Approximate values: calculated results with some random noise added.

Using approximate HSE06 with spin–orbit coupling, we find that the electron barrier from the first layer into the second for a Hg₀.₃₁₂₅Zn₀.₅Mg₀.₁₈₇₅Se/Cd₀.₁₂₅Mg₀.₈₇₅Se heterostructure, coherently strained to (110)-oriented InP is 0.7 eV.
Approximate dielectric-dependent hybrid with spin–orbit coupling electron barrier from the first layer into the second for a La₀.₅Bi₀.₅InO₃/SrSnO₃ heterostructure, coherently strained to (001)-oriented NdScO₃ (remark: this method failed a lab check: barrier for electrons): -1.24 eV.
For a system consisting of an Al₀.₂₅Ga₀.₇₅As/Ge heterostructure, coherently strained to (110)-oriented GaAs (remark: this method failed a lab check: barrier for electrons), the approximate HSE06 with spin–orbit coupling electron barrier from the first layer into the second is about -0.35 eV.
In the approximate dielectric-dependent hybrid with spin–orbit coupling description of a KNbO₃/SrSn₀.₅Ti₀.₅O₃ heterostructure, coherently strained to (001)-oriented GdScO₃ (remark: this method failed a lab check: barrier for electrons), the electron barrier from the first layer into the second is about 2.04 eV.
The value we adopt for the approximate HSE06 with spin–orbit coupling electron barrier from the first layer into the second of an AlAs₀.₃₁₂₅P₀.₆₈₇₅/GaP heterostructure, coherently strained to (001)-oriented AlAs₀.₃₁₂₅P₀.₆₈₇₅ is about 0.40 eV.
For the electron barrier from the first layer into the second for an InAs/In₀.₂₅Ga₀.₇₅P₀.₁₂₅Sb₀.₈₇₅ heterostructure, coherently strained to (001)-oriented InAs, the approximate HSE06 with spin–orbit coupling value is 0.87 eV.
Note that the approximate HSE06 with spin–orbit coupling electron barrier from the first layer into the second for an In₀.₄₃₇₅Ga₀.₅₆₂₅As/In₀.₉₃₇₅Ga₀.₀₆₂₅P heterostructure, coherently strained to (001)-oriented InP is 0.24 eV.
In the approximate HSE06 with spin–orbit coupling description of an Al₀.₂₅Ga₀.₇₅As/In₀.₂₅Al₀.₇₅As₀.₈₁₂₅P₀.₁₈₇₅ heterostructure, coherently strained to (001)-oriented Al₀.₂₅Ga₀.₇₅As, the electron barrier from the first layer into the second is about 0.1 eV.
For the electron barrier from the first layer into the second of LaAl0.25Sc0.75O3/CaZrO3 on CaZrO3(001) (remark: this method failed a lab check: barrier for electrons), approximate dielectric-dependent hybrid with spin–orbit coupling yields -0.66 eV.
The approximate HSE06 with spin–orbit coupling functional places the electron barrier from the first layer into the second for In0.8125Al0.1875Sb/In0.1875Al0.8125Sb on In0.75Ga0.25Sb(001) at about 0.5 eV.
The electron barrier from the first layer into the second that approximate HSE06 with spin–orbit coupling assigns to Ge/Si on Si0.09375Ge0.90625(001) is about -0.58 eV.
Within the approximate HSE06 with spin–orbit coupling approximation, the electron barrier from the first layer into the second for an AlSb/Al₀.₁₂₅Ga₀.₈₇₅Sb heterostructure, coherently strained to (001)-oriented InAs takes the value -0.30 eV.
Approximate HSE06 with spin–orbit coupling electron barrier from the first layer into the second for an Al₀.₁₂₅Ga₀.₈₇₅N/Al₀.₆₈₇₅Ga₀.₃₁₂₅N heterostructure, coherently strained to (0001)-oriented GaN: about 0.71 eV.
